Machine-learning estimates.

amorphous silicon tantalum oxynitride (Si0.72Ta0.28O1.61N0.353)
functional: an ML model of a learned potential
density: 3.8 g/cm³

amorphous silicon titanium oxynitride (Si0.81Ti0.19O1.31N0.46)
functional: an ML model of a learned potential
density: 2.7 g/cm³

amorphous Te0.63As0.2Ge0.1Se0.07
functional: an ML model of a learned potential
density: 5.3 g/cm³

amorphous Si86Sr9Y5 oxide
functional: an ML model of a learned potential
density: 2.5 g/cm³

amorphous silicon yttrium aluminum oxynitride (Si0.57Y0.38Al0.05O1.233N0.368)
functional: an ML model of a learned potential
density: 3.7 g/cm³

amorphous As0.57S0.43
functional: an ML model of a learned potential
density: 3.4 g/cm³

amorphous silicon lanthanum oxynitride (Si0.84La0.16O1.062N0.572)
functional: an ML model of a learned potential
density: 3.3 g/cm³

amorphous strontium silicon oxynitride (Sr0.6Si0.4O1.162N0.158)
functional: an ML model of a learned potential
density: 3.9 g/cm³

amorphous Te0.37S0.34Ga0.24As0.05
functional: an ML model of a learned potential
density: 4.5 g/cm³

amorphous tellurium lanthanum strontium oxynitride (Te0.73La0.21Sr0.06O1.035N0.533)
functional: an ML model of a learned potential
density: 5.0 g/cm³

amorphous silicon aluminum titanium oxynitride (Si0.36Al0.35Ti0.29O1.132N0.462)
functional: an ML model of a learned potential
density: 3.2 g/cm³

amorphous Sc51Si22Y15Al12 oxide
functional: an ML model of a learned potential
density: 3.7 g/cm³

amorphous S84Y16 oxynitride with 16% N
functional: an ML model of a learned potential
density: 3.3 g/cm³

amorphous As90Al10 oxynitride with 33% N
functional: an ML model of a learned potential
density: 3.9 g/cm³

amorphous Si63Sc29Al8 oxynitride with 40% N
functional: an ML model of a learned potential
density: 3.0 g/cm³

amorphous Si0.82Ge0.18
functional: an ML model of a learned potential
density: 4.0 g/cm³

amorphous Ga0.53Sb0.31Te0.16
functional: an ML model of a learned potential
density: 5.3 g/cm³

amorphous silicon yttrium oxynitride (Si0.92Y0.08O1.817N0.096)
functional: an ML model of a learned potential
density: 2.4 g/cm³

amorphous Si0.75Sr0.2Al0.05Ox
functional: an ML model of a learned potential
density: 2.7 g/cm³

amorphous Sr0.47Si0.23Al0.23Y0.07Ox
functional: an ML model of a learned potential
density: 3.8 g/cm³

amorphous Sc60Si40 oxynitride with 28% N
functional: an ML model of a learned potential
density: 3.4 g/cm³

amorphous Se0.46As0.36Ge0.12S0.06
functional: an ML model of a learned potential
density: 4.1 g/cm³

amorphous Y70Si20La10 oxynitride with 19% N
functional: an ML model of a learned potential
density: 4.9 g/cm³

amorphous Si49Al28Ta13Sc10 oxynitride with 36% N
functional: an ML model of a learned potential
density: 3.7 g/cm³